Every entry in this file is a machine-learned estimate of what the listed functional would return, not a calculated or measured result. Some random noise has been added.

As for a pair made of a S atom occupying a N lattice site and a S atom occupying a N lattice site in AlN, the binding energy Eb (> 0 is attractive) for neutral pair from neutral constituents with ML-estimated HSE comes out at 0.8 eV.
Going by ML-estimated HSE, the pair stabilization energy (energy saved by combining two neutral defects into a neutral complex) for an extra W atom on the monolayer next to a single vanadium adatom in 1L MoS2 should be about 0.7 eV.
The value we adopt for the ML-estimated HSE pair binding energy of 1L MoSe2 containing one P atom in place of a host Se atom and one N atom in place of a host Se atom as nearest neighbours (remark: all defects neutral) is 0.95 eV.
Note that the ML-estimated HSE neutral-pair binding energy (positive when the pair is more stable than its separate neutral parts) for Ga on the W sublattice immediately neighbouring the Mo adatom in 1L WS2 is about 3.5 eV.
Within ML-estimated HSE, the pair dissociation energy (energy needed to split the neutral pair into isolated neutral defects) for a single Y atom replacing Mo and an extra Au atom on the monolayer on neighbouring sites in 1L MoSe2 comes to 1.0 eV.
Note on the (Bᵢ + Feᵢ) complex in monoclinic HfO₂ (No. 14): binding energy E_b (neutral defects, positive if bound) with ML-estimated HSE is 0.8 eV.
When a lanthanum-for-gallium substitution neighboring a tellurium-for-oxygen substitution (La_{Ga}–Te_{O}) in beta-gallia is treated with ML-estimated HSE, the binding energy (positive means attraction) for neutral defects is about -0.4 eV.
As for interstitial Nb next to interstitial Ti in wurtzite BeO (P63mc), the binding energy (positive if they attract) (between neutral defects) with ML-estimated HSE comes out at 1.1 eV.
Checked the ML-estimated HSE association energy (neutral defects, > 0 is attractive) for the Pt_{i}–As_{O} pair in C-type scandia and got 4.7 eV.
The table lists the ML-estimated HSE binding energy (positive if they attract) (between neutral defects) for the vacancy-La pair (V_Cd–La_Cd) in cadmium telluride as about 1.0 eV.
For the Eb for neutral defects (energy released on pairing) for a Bi_S-Na_i pair in zinc-blende ZnS (No. 216), the ML-estimated HSE value is 2.7 eV.
Entry for a P substitutional on B neighboring an Y substitutional on B in c-BN: ML-estimated HSE pair binding energy for neutral defects (positive means attraction) = 0.48 eV.
The ML-estimated HSE prediction for the E_bind (neutral pair from neutral constituents, energy cost of separating the pair) of interstitial Cr next to interstitial N in tetragonal SrTiO3 (I4/mcm) is about 4.2 eV.
The ML-estimated HSE value of the pairing energy (neutral defects, positive means attraction) for the arsenic-chromium pair (As_La–Cr_i) in rhombohedral lanthanum aluminium oxide (R-3c) is 3.3 eV.
Entry for Ni on Zn's site next to interstitial Cr in zinc-blende ZnS (F-43m): ML-estimated HSE binding energy (positive if they attract) (between neutral defects) = about 2.6 eV.
ML-estimated HSE | a tantalum–platinum defect pair (Ta$_\text{i}$–Pt$_\text{i}$) in zinc-blende ZnS | E$_{b}$ (positive = bound) for neutral defects | 1.9 eV
The ML-estimated HSE value of the complex binding energy for neutral pair from neutral constituents (isolated defects minus complex) for a Co–Mo defect pair (Co_Si–Mo_i) in zircon-type ZrSiO4 is 6.04 eV.
The ML-estimated HSE binding energy E<sub>b</sub> (positive = bound) for neutral pair from neutral constituents for a substitutional Hf impurity at the Ga site adjacent to a N monovacancy (Hf<sub>Ga</sub>–V<sub>N</sub>) in GaN is 0.89 eV.
